Surrogate-model predictions

According to ML-predicted HSE06, Cd migration by the vacancy mechanism in SiC (P63mc) (4H, on C's site, paired with a vacancy of C, charge -2) has a migration barrier of 4.36 eV.

At the surrogate HSE06 level, N on O's site next to Sn on Hf's site in monoclinic HfO2 (P21/c) (remark: shallow levels aren't counted) shows an E(+5/+4) - E_VBM of 0.57 eV.